Calculated results with some random noise added

* HfZrO4 in Pc, nearest-neighbour configuration of Ta at a site normally held by Hf and substitutional Mg on the Hf site, an ordered alloy: approximate HSE06 (remark: the host may rearrange around Mg_Hf–Ta_Hf(+2); the host may rearrange around Mg_Hf(+1); a lower state of Mg_Hf(+1) may be missing) pair binding energy at total charge +2 -0.15 eV
* alpha-Al2O3 in R-3c, substitutional Ge on the Al sublattice paired with Zr at an Al site: approximate HSE06 binding energy (positive if they attract) (Fermi level at mid-gap) -0.87 eV
* zinc-blende GaAs in F-43m, Cu on Ga's site next to interstitial H: approximate HSE06 stabilization energy of the pair in Cu_Ga(-1) + H_i(+1) → Cu_Ga–H_i(0) 1.21 eV
* 2H-WSe2 in P63/mmc, Cl occupying one Se site with Mo substituting for W as its nearest neighbour: approximate HSE06 binding energy (positive if they attract) (between neutral defects) 0.01 eV
* β-Ga2O3, nearest-neighbor pair of Zr at a Ga site and Zn substituting for Ga: approximate HSE06 pair binding energy at total charge 0 0.67 eV
* alpha-quartz SiO2 in P3221, complex of C at an O site and S substituting for O: approximate HSE06 binding energy (positive if they attract) (C_O(+1) + S_O(0) → C_O–S_O(+1)) 2.85 eV
* monoclinic ZrO2 in P21/c, first-neighbour pair formed by interstitial O and one Ta atom in place of a host Zr atom: approximate HSE06 complex binding energy with E_F at the host's own trapped hole's level -1.48 eV
* wurtzite GaN in P63mc, Al replacing a Ga atom paired with Zn replacing a Ga atom: approximate HSE06 binding energy (attraction positive) for Al_Ga(0) + Zn_Ga(0) → Al_Ga–Zn_Ga(0) -0.19 eV